Estimated by a model fitted to DFT

Compound, Symmetry, System, Functional, Result
HfO2, P21/c, "Ru migration by the interstitial mechanism, monoclinic, charge +4", ML-predicted r2SCAN, long-range migration barrier 3.18 eV
monoclinic ZrO2, P21/c, first-neighbour pair formed by the Be-on-Zr substitution and a single Ni interstitial, estimated HSE06, stabilization energy of the pair in Be_Zr(-2) + Ni_i(+2) → Be_Zr–Ni_i(0) 2.38 eV